Approximate values: calculated results with some random noise added.

When F<sub>i</sub> diffusion in HfO<sub>2</sub> (P2<sub>1</sub>/c, #14, monoclinic, 1+ charge state) (remark: The r2SCAN search in 96 sites also met a path whose top is at only about 1.8 eV; At the highest saddle the closed shell isn't the lowest electronic state; If the spin changes on the way, to 2 unpaired electrons, the barrier in r2SCAN could be as low as 1.86 eV; If the spin changes on the way, to 2 unpaired electrons, the barrier in HSE06 could be as low as 2.31 eV) is treated with approximate r²SCAN, the activation barrier for 3D migration (upper bound) is about 3.21 eV.
For H migration by the interstitial mechanism in AlN (P63mc, wurtzite, charge -1), approximate r²SCAN gives the activation barrier for 3D migration (upper bound) as about 2.43 eV.
In the case of Ti migration by the interstitial mechanism in Ga2O3 (C2/m, β-phase, charge +2) (remark: In r2SCAN a form with the displaced host atom further from the guest, or the host further rearranged, lies up to 0.2 eV below the lowest compact form; In r2SCAN, at the highest saddle, a mostly filled level lies 0.21 eV above the host's conduction edge, so with that method's gap the defect may not hold this charge there; The program warned of excitonic_instability at the lowest form or on the highest hop, so an electronic state may not be the lowest; At the highest saddle the closed shell isn't the lowest electronic state), the E<sub>m</sub> in the (1 0 0) plane (upper bound) from approximate r²SCAN is about 1.37 eV.
Going by approximate r²SCAN, the activation barrier for 3D migration (upper bound) for Ga<sub>i</sub> diffusion in AlN (P6<sub>3</sub>mc, #186, wurtzite, 1+ charge state) should be about 2.4 eV.
In this work, the activation barrier for 3D migration (upper bound) for N<sub>i</sub> diffusion in InGaZnO<sub>4</sub> (P2/m, #10, ordered crystalline, 1- charge state) at the approximate r²SCAN level is about 2.74 eV.
Using approximate r²SCAN, we find that the E<sub>m</sub> in the (1 0 0) plane (upper bound) for P<sub>i</sub> diffusion in Al<sub>2</sub>O<sub>3</sub> (C2/m, #12, θ-phase, 5+ charge state) (remark: r2SCAN's barrier changed by +0.41 eV from the smaller supercell to the larger, so it may not be converged in the cell's size; In r2SCAN a form with the displaced host atom further from the guest, or the host further rearranged, lies up to 0.6 eV below the lowest compact form) is 3.23 eV.
